## Zn₂Ca₄Ba₆Sb₃P₅ (P1̄)
ML-r2SCAN and r2SCAN+rVV10 results
static dielectric constant: 18.2

## SiS (silicon monosulfide) (C2/m), (201̄) slab
ML-r²SCAN results
ionization potential (IP): 5.15 eV